formula	space group	system	method	remark	result
Ag₂BeGeSe₄	#82	temperature: 300	ML-r²SCAN+rVV10	-	r2SCAN-BTE orientationally averaged lattice thermal conductivity at 300 K in the isotopically pure limit 0.68 W/(m K)
InAs/In₀.₅Al₀.₅As₀.₆₂₅Sb₀.₃₇₅ interface on a (001) GaSb substrate	-	-	ML-HSE06+SOC	this method failed a lab check	valence band offset E_v(InAs) − E_v(In₀.₅Al₀.₅As₀.₆₂₅Sb₀.₃₇₅) -0.10 eV
Si₂SnS₂N	#3	-	ML-HSE	-	high-frequency dielectric constant 6.56
amorphous B₀.₅Zn₀.₅O₀.₇₆N₀.₃₃/GaN insulator-semiconductor interface	-	-	ML-r²SCAN with hybrid band edges	a learned potential made the glass; this method failed a lab check	conduction band offset (B₀.₅Zn₀.₅O₀.₇₆N₀.₃₃ relative to GaN) 1.78 eV
Al0.1875Ga0.8125As/Hg0.375Zn0.625Se on Ge(110)	-	-	ML-HSE06+SOC	this method failed a lab check	conduction band offset E_c(Hg₀.₃₇₅Zn₀.₆₂₅Se) − E_c(Al₀.₁₈₇₅Ga₀.₈₁₂₅As) -0.77 eV
Fe₆Zn₇ intermetallic	#166	-	ML-r²SCAN	without LO-TO splitting	highest Γ-point phonon frequency 299 1/cm
a-Si-Ta-Ti-O (cation ratio Si:Ta:Ti = 50:36:14)	-	-	ML-r²SCAN with HSE06's shift	a learned potential made the glass; this method failed a lab check	predicted optical gap E_opt from Tauc extrapolation 4.72 eV
PbGeO2F4	C2/m	-	ML-HSE	-	predicted energy band gap 2.88 eV
Ba3Ca18ZrSn11Rh	P1	-	ML-r²SCAN	-	formation enthalpy -0.68 eV atom⁻¹
Ti	P63/mmc	dilute Sc solute	ML-r²SCAN	-	ΔH_sol (elemental solute reference) 0.44 eV
SrPt2ZnIn	I-4m2	-	ML-r²SCAN	-	bulk modulus K 95 GPa
PtBe₄Al intermetallic	#187	(10-12) slab	ML-RPBE	-	DFT-RPBE adsorption energy E_ads of S -2.10 eV
Co2Os	P-3m1	(10-12) surface	ML-r²SCAN	-	work function φ 4.86 eV
Mn4GaAl	P-1	(010) surface	ML-r²SCAN	-	work function φ 4.29 eV
indium iridium oxide In₂IrO₅	#15	(110) slab	ML-r²SCAN+rVV10	-	ionisation energy 5.31 eV
CdGeAs₂(100) [I-42d] grown on BeTe(110) [F-43m]	-	-	ML-r²SCAN+rVV10	this method failed a lab check	work of separation per unit area 0.44 J m-2
PrMg(111) [Pm-3m] contact to KZnF₃(110) [Pm-3m], coincidence cell 2	-	-	ML-r²SCAN+rVV10 with HSE06 band edges	this method failed a lab check; 4f levels left out	φ_Bn 1.07 eV
Sc (scandium)	#229	dilute Au impurity	ML-r²SCAN	-	ΔH_sol (elemental solute reference) -1.46 eV
AlAs (aluminum arsenide)	#186	arsenic antisite on the aluminum site (AsAl)	ML-r²SCAN with HSE06 band edges	further charges may be stable	acceptor level (0/−1) above E_v 2.04 eV
ML MoTe₂/Nb₂CS₂	-	-	ML-r²SCAN+rVV10	-	rigid work of separation 0.36 J m-2
amorphous In62Ga27Sn11 oxide	-	-	ML-r²SCAN+rVV10	a learned potential made the glass	density 6.48 g/cm³
Fe₂SbP₂ in bilayer form	-	-	ML-r²SCAN+rVV10	this method failed a lab check	separation energy per unit area 0.463 J m-2
InₓAl₁₋ₓAs (x = 0.1875)/In₀.₂₅Ga₀.₇₅As₀.₅P₀.₅ interface on a (001) InP substrate	-	-	ML-HSE06+SOC	this method failed a lab check	conduction band offset E_c(In₀.₂₅Ga₀.₇₅As₀.₅P₀.₅) − E_c(In₀.₁₈₇₅Al₀.₈₁₂₅As) -0.43 eV
Ba₃ZnCr₂Pt₃ intermetallic	#188	-	ML-r²SCAN	-	bulk modulus K 52 GPa
magnesium beryllium telluride Mg₂BeTe₃	#9	-	ML-r²SCAN+rVV10	without LO-TO splitting	highest Γ-point phonon frequency 409 1/cm
InF₃(0001) [R-3c] with a PbTiO₃(100) [P4mm] overlayer	-	-	ML-r²SCAN+rVV10 with HSE06 band edges	-	valence band offset E_v(PbTiO₃) − E_v(InF₃) 4.18 eV
RuB (ruthenium monoboride)	#166	(01-12) slab	ML-r²SCAN	-	work function φ 4.87 eV
P212121 GeF2(011) on Fm-3m Al(100)	-	-	ML-r²SCAN+rVV10	this method failed a lab check	work of separation per unit area 0.72 J m-2
KTl₃Zn₂B₄O₁₀	#2	-	ML-HSE	-	high-frequency dielectric constant 3.21
actinium molybdenum oxide Ac₂MoO₆	#142	(116) slab	ML-r²SCAN	-	ionisation energy 5.94 eV
ScSbO₄	#13	-	ML-r²SCAN	-	bulk modulus K 183 GPa
amorphous SiO₂/HfO₂ stack with an oxide layer whose cations are 50% europium and 50% neodymium	-	-	ML-r²SCAN	a learned potential made the glass; this method failed a lab check; the HfO2 is largely crystalline	V_th shift -0.509 V